Q: What does ML-r2SCAN+rVV10 give for Gd$_2$Ga$_4$Te$_2$S$_5$ [P$\bar{3}$m1]?
A: The G-modulus is 20 GPa.

Task: estimate the ML-r2SCAN+rVV10 result for amorphous Mo$_{32}$Hf$_{12}$C$_{36}$H$_{20}$ (2.696 g/cm3) (remark: a learned potential made the glass).
Answer: ΔE$_{form}$ 0.1 eV atom⁻¹

Task: estimate the ML-r2SCAN meta-GGA result for Ti$_2$PtSi$_4$ [Cmcm].
Answer: resistivity ρ at 300 K 41 μΩ·cm

Task: estimate the ML-r2SCAN+rVV10 result for Cs$_2$PbIBr$_5$ [I4mm].
Answer: hole eff. mass 1.1 mₑ

Q: What does ML-r2SCAN+rVV10 give for single-layer InSe supported on Sc (0001)?
A: The rigid work of separation is 5.6 J/m².

Task: estimate the ML-r2SCAN+rVV10 with HSE06 band edges result for single-layer SnO supported on ZrC (100) (remark: this method failed a lab check).
Answer: n-SBH 1.8 eV

Task: estimate the ML model of a learned potential result for amorphous Si$_{0.57}$Ti$_{0.17}$Y$_{0.16}$Ta$_{0.1}$O$_{1.826}$N$_{0.096}$.
Answer: mass density 3.5 g/cc

Task: estimate the ML-r2SCAN meta-GGA result for crystalline VC on amorphous Al2O3 with 2 O/nm² between them (remark: a learned potential made the glass; this method failed a lab check).
Answer: gate electrode EWF 5.1 eV

Q: What does ML-r2SCAN meta-GGA give for amorphous Si$_{0.9}$Ge$_{0.1}$ON$_{0.667}$ (remark: a learned potential made the glass)?
A: The static dielectric constant ε$_0$ is 5.9.

Task: estimate the ML-r2SCAN+U result for V3Ti2O8 [Pc] (remark: without LO-TO splitting).
Answer: top zone-centre optical mode 705 cm^-1

Q: What does ML-r2SCAN meta-GGA give for crystalline Sc deposited on amorphous ZrO$_2$ (remark: a learned potential made the glass; this method failed a lab check)?
A: The gate electrode EWF is 3.5 eV.

Q: What does ML-r2SCAN+rVV10 give for a rhombohedral Bi (01$\bar{1}$2)/orthorhombic Ni$_2$Si (001) junction (remark: this method failed a lab check)?
A: The ideal work of separation is 1.8 J/m².

Q: What does ML-r2SCAN meta-GGA give for NiPd$_5$ [P$\bar{6}$m2]?
A: The G-modulus is 54 GPa.

Q: What does ML-r2SCAN+rVV10 with HSE06 band edges give for a rhombohedral Pt$_3$Te$_4$ (0001)/YAs (10$\bar{1}$0) (P$\bar{6}$2m) stack (remark: this method failed a lab check)?
A: The n-SBH is 0.1 eV.

Task: estimate the ML-HSE06 hybrid DFT result for CsRb$_5$Br$_6$ [C2/m].
Answer: predicted E$_{gap}$ 5.5 eV

Q: What does ML-r2SCAN+rVV10 give for a hexagonal MoN (10$\bar{1}$1)/cubic TiC (100) junction (remark: this method failed a lab check)?
A: The ideal work of separation is 3.6 J/m².

Q: What does ML-r2SCAN+rVV10 give for FrKAgBr$_3$ [P2$_1$/m]?
A: The formation energy per atom is -1.5 eV atom⁻¹.

Q: What does ML-RPBE give for GdB (01$\bar{1}$2) [P$\bar{3}$m1]?
A: The OH adsorption energy using the revised PBE functional of Hammer, Hansen and Nørskov is -2.2 eV.

Q: What does ML-r2SCAN meta-GGA give for ordered Cs$_{0.5}$K$_{0.25}$Li$_{0.25}$F [Cc]?
A: The conduction-band effective mass is 0.5 mₑ.

Q: What does ML-r2SCAN meta-GGA give for SrCo$_3$Rh$_3$As$_4$ [P$\bar{6}$m2]?
A: The G-modulus is 71 GPa.

Task: estimate the ML-HSE06 + spin-orbit coupling result for In$_{0.25}$Al$_{0.375}$Ga$_{0.375}$Sb/AlSb on a (001) InP substrate (remark: this method failed a lab check).
Answer: conduction-band offset (second layer minus the first layer) -0.1 eV

Task: estimate the ML-r2SCAN+rVV10 result for a hexagonal Be (10$\bar{1}$0)/cubic BP (110) junction, fit 3 (remark: this method failed a lab check).
Answer: ideal work of separation 2.2 J/m²

Q: What does ML-r2SCAN+rVV10 give for Os (0001) deposited on B-terminated CuAl2-type Ta$_2$B (001) (remark: this method failed a lab check)?
A: The ideal work of separation is 5.6 J/m².

Q: What does ML-r2SCAN+rVV10 give for BrP$_7$ (1 0 0) [Pbcm]?
A: The surface energy γ is 0.1 J/m².

Q: What does ML-r2SCAN+rVV10 give for ordered YSe$_{0.75}$S$_{0.25}$ [P4/mmm] (remark: without LO-TO splitting)?
A: The top zone-centre optical mode is 278 cm^-1.

Q: What does ML-r2SCAN meta-GGA give for an isolated Pd impurity in Sc (scandium) [P6$_3$/mmc]?
A: The ΔH$_{sol}$ (elemental solute reference) is -1.1 eV.

Q: What does ML-r2SCAN meta-GGA give for V dissolved in Ti at 600 K?
A: The Gibbs free energy of grain boundary segregation is -0.2 eV.

Q: What does ML-r2SCAN meta-GGA give for CuInGeTe$_4$ (1 0 0) [I$\bar{4}$]?
A: The VBM depth below vacuum is 5.0 eV.

Task: estimate the ML-r2SCAN+rVV10, from the Fermi surface result for Mg4InTe5 [I4/mmm].
Answer: mean plasma energy ħω_p 2.8 eV

Q: What does ML-r2SCAN meta-GGA give for largely disordered Pb$_3$Ti deposited on amorphous HfO$_2$ (remark: a learned potential made the glass)?
A: The unrelaxed work of adhesion is 1.1 J/m².

Task: estimate the ML-r2SCAN+rVV10 result for NiAl(110) on NbC(001) (rock salt structure) (remark: this method failed a lab check).
Answer: ideal work of separation 2.2 J/m²

Q: What does ML-r2SCAN+rVV10 with HSE06 band edges give for Se on Ge's site in Mg2GeSe4 [Ama2] (in the growth that favours it most) (remark: further charges may be stable)?
A: The E$_{form}$ (E$_F$ at midgap) is 1.9 eV.